Surrogate-model predictions for known or invented materials:

We ran ML-r²SCAN on Y2K2B2TeO10 (Pc, no. 7) and found that its predicted band gap is 3.78 eV.
When an Y-on-Se antisite in Nb3YSe6 (P63/mcm, no. 193) (at the allowed chemical potentials that minimize its formation energy) is calculated with ML-r2SCAN with HSE06 band edges (remark: further charges may be stable), the E_form (EF at midgap) is 3.66 eV.
We ran ML-r2SCAN+U on Co2Mn4O11 (C2/c) and found that its shear modulus is 118 GPa.
We ran ML-r2SCAN+rVV10 with HSE06 band edges on Ni(001) on MgO(001) (rock salt structure) and found that its n-type Schottky barrier height is 3.38 eV.